The numbers that follow are not calculations or measurements: all are machine-learned estimates of what the specified method would give. Some random noise has been added.

The value we adopt for the ML-predicted HSE06 binding energy (positive if they attract) (between neutral defects) of the Au_i-B_Ge associate in diamond-cubic germanium (No. 227) is 0.9 eV.
[ML-predicted HSE06] The pairing energy (positive = bound) for neutral pair from neutral constituents for a complex of Fe at an interstitial site and Ru at an interstitial site in cubic Sc2O3 is about -0.03 eV.
The relaxed separation work that ML-predicted r2SCAN+rVV10 assigns to Al3Sc(111)/HfC(001) (rock salt structure) with O at a dose of 1.0e15 cm^-2 between film and substrate (remark: this method has passed no lab check, and failed one on pairs that react) is 0.64 J/m2.
For a system consisting of the Ga(010)/ZrO2(110) (polar orthorhombic hafnia structure) junction incorporating Mg at an areal density of 4.5 nm^-2 (remark: not checked against measurements), the ML-predicted r2SCAN work of separation is 1.30 J/m2.
The entry for interstitial nitrogen adjacent to a substitutional arsenic dopant in α-Ge records the ML-predicted HSE06 association energy (energy released on pairing) for neutral pair from neutral constituents as 1.0 eV.
Applied to the vacancy-dopant cluster Be2Sb2V in α-Ge (remark: all defects neutral), ML-predicted HSE06 gives the cumulative binding energy as about 4.41 eV.
